Q: What does ML-r²SCAN give for orthorhombic YMn₆Ga₆ [Imm2]?
A: The estimated energy gap is 0.00 eV.